# Predictions of a model fitted to DFT (not calculations)

[ML-r²SCAN+rVV10] Li (110)/polar orthorhombic hafnia-structured ZrO₂ (110) interface (remark: this method failed a lab check): interface separation energy = 1.64 J/m^2
[ML-r²SCAN+rVV10] Pb (001)/ZrSi (210) interface (remark: this method failed a lab check): interface separation energy = 1.24 J/m^2
[ML-r²SCAN+rVV10] Ir (001)/Mo₂N (001) interface (remark: this method failed a lab check): interface separation energy = 4.72 J/m^2
[ML-r²SCAN+rVV10] Al (111)/ZnO (112̄0) interface (remark: this method failed a lab check): interface separation energy = 1.53 J/m^2
[ML-r²SCAN+rVV10] AgMg (110)/BaWO₄ (001) interface (remark: this method failed a lab check): interface separation energy = 0.61 J/m^2
[ML-r²SCAN+rVV10] AgMg (110)/LaScO₃ (001) interface (remark: this method failed a lab check): interface separation energy = 1.23 J/m^2
[ML-r²SCAN+rVV10] Pt (001)/Al-terminated Ti₃AlC₂ (0001) interface (remark: this method failed a lab check): interface separation energy = 5.21 J/m^2
[ML-r²SCAN+rVV10] AgMg (110)/BaF₂ (111) interface (remark: this method failed a lab check): interface separation energy = 0.56 J/m^2
[ML-r²SCAN+rVV10] Al (111)/Zr-terminated Zr₂SnC (0001) interface (remark: this method failed a lab check): interface separation energy = 3.48 J/m^2
[ML-r²SCAN+rVV10] Ni(001) on La2SiO5(100) (X1 oxyorthosilicate structure) (remark: this method failed a lab check): interface separation energy = 1.38 J/m^2
[ML-r²SCAN+rVV10] TiN(001) on WO3(001) (monoclinic tungsten trioxide structure) (remark: this method failed a lab check): interface separation energy = 1.32 J/m^2
[ML-r²SCAN+rVV10] Au (111)/Mo₅Si₃ (101) interface (remark: this method failed a lab check): interface separation energy = 2.91 J/m^2
[ML-r²SCAN+rVV10] Mg(0001) on Hf-ended SrHfO3(010) (orthorhombic perovskite structure) (remark: this method failed a lab check): interface separation energy = 0.88 J/m^2
[ML-r²SCAN+rVV10] Cu (001)/PbWO₄ (101) interface (remark: this method failed a lab check): interface separation energy = 0.68 J/m^2
[ML-r²SCAN+rVV10] Ni(111) on N-ended Ta2N(−12−11) (ε-Fe2N structure) (remark: this method failed a lab check): interface separation energy = 3.82 J/m^2
[ML-r²SCAN+rVV10] Re(0001) on Sc-ended ScB2(11−21) (aluminium diboride structure) (remark: this method failed a lab check): interface separation energy = 2.99 J/m^2
[ML-r²SCAN+rVV10] W (110)/Ta₂O₅ (100) interface (remark: this method failed a lab check): interface separation energy = 1.93 J/m^2
[ML-r²SCAN+rVV10] Co(0001) on TiO2-ended SrTiO3(001) (cubic perovskite structure) (remark: this method failed a lab check): interface separation energy = 1.51 J/m^2
[ML-r²SCAN+rVV10] CuAu (101)/MoB (110) interface (remark: this method failed a lab check): interface separation energy = 2.86 J/m^2
[ML-r²SCAN+rVV10] CuAu (101)/ThO₂ (111) interface (remark: this method failed a lab check): interface separation energy = 0.89 J/m^2
[ML-r²SCAN+rVV10] Pb (001)/NbSi₂ (0001) interface (remark: this method failed a lab check): interface separation energy = 1.49 J/m^2
[ML-r²SCAN+rVV10] AgMg (110)/WSi₂ (101) interface (remark: this method failed a lab check): interface separation energy = 2.32 J/m^2
[ML-r²SCAN+rVV10] Nb (110)/SnO (001) interface (remark: this method failed a lab check): interface separation energy = 1.54 J/m^2
[ML-r²SCAN+rVV10] Os(0001) on WO3(010) (monoclinic tungsten trioxide structure) (remark: this method failed a lab check): interface separation energy = 0.89 J/m^2
[ML-r²SCAN+rVV10] Ce (001)/NiGe (111) interface (remark: this method failed a lab check): interface separation energy = 3.02 J/m^2
[ML-r²SCAN+rVV10] Ag (111)/Nb₂C (011̄2) interface (remark: this method failed a lab check): interface separation energy = 2.49 J/m^2
[ML-r²SCAN+rVV10] CoAl (110)/C-terminated Ti₃AlC (001) interface (remark: this method failed a lab check): interface separation energy = 3.53 J/m^2
[ML-r²SCAN+rVV10] Ru (0001)/quartz-structured SiO₂ (0001) interface (remark: this method failed a lab check): interface separation energy = 0.37 J/m^2
[ML-r²SCAN+rVV10] Nb(110) on LaGaO3(010) (orthorhombic perovskite structure) (remark: this method failed a lab check): interface separation energy = 3.21 J/m^2
[ML-r²SCAN+rVV10] Cu (001)/Li₂O (111) interface (remark: this method failed a lab check): interface separation energy = 0.67 J/m^2
[ML-r²SCAN+rVV10] Pb(111) on C(001) (diamond structure) (remark: this method failed a lab check): interface separation energy = 1.68 J/m^2
[ML-r²SCAN+rVV10] Mg(0001) on Al-ended Ti2AlC(0001) (211 MAX structure) (remark: this method failed a lab check): interface separation energy = 1.66 J/m^2